1. Pnma TiSi(110) on Fddd Sc2S3(001): ML-r2SCAN+rVV10 with HSE06 band edges (remark: this method failed a lab check) p-type SBH 1.60 eV
2. Sr9ScIn11Si6Pt4 (Pmmn): ML-r2SCAN meta-GGA Debye velocity 2.53 km/s
3. trigonal K₆Ba₂Sr₃Zn₂Te₁₀ (P31m): ML-r2SCAN+rVV10 and r2SCAN IR intensity summed over all modes 2473 km/mol
4. rhombohedral CsNbBr₃Cl₃ (R3m): ML-r2SCAN + SOC r2SCAN Eg w/ SOC 1.70 eV